Compound & Symmetry & Method & max. thickness-mode k² [%] \\
\hline
Mg2NbN3 & Cmc21 & ML-r2SCAN & 18.62 \\
wurtzite-derived Zn3MoN4 & - & ML-r2SCAN & 1.01 \\
Sr2SbN3 & Cmc21 & ML-r2SCAN & 6.88 \\
WN2 & P-6m2 & ML-r2SCAN & 0.77 \\
In3AlP4 & P-43m & ML-r2SCAN+rVV10 and r2SCAN & 0.02 \\
Sr2CdZrS5 & Cmc21 & ML-r2SCAN & 7.37 \\
InYN2 & I-42d & ML-r2SCAN & 3.09 \\
Ti3O3N2 & Cm & ML-r2SCAN & 1.23 \\
BiYTe3 & R3m & ML-r2SCAN+rVV10 and r2SCAN & 11.07 \\
Ca2ZnSb2 & Cmc21 & ML-r2SCAN+rVV10 and r2SCAN & 21.63 \\
LiTaMoO6 & P-421m & ML-r2SCAN & 1.10 \\
CuTiSe2O7 & P-42m & ML-r2SCAN+U and HSE06 & 1.29 \\